Properties predicted by machine learning for known or invented materials.

With ML-HSEsol, we obtain for LiGaSn2Se6 (Cc) (remark: without LO-TO splitting) a highest phonon wavenumber at q = 0 (without LO–TO splitting) of 328 cm-1. Calculations on YGa in contact with diamond(001) with ML-r2SCAN yield a specific interface energy γ_i of 3.39 J m-2.